Surrogate-model predictions

compound  method  remark  work of separation [J m⁻²]
ScAlO3 (100) [Pnma] with an InBi (102) [P4/nmm] overlayer  surrogate r²SCAN+rVV10  this method failed a lab check: work of separation  0.54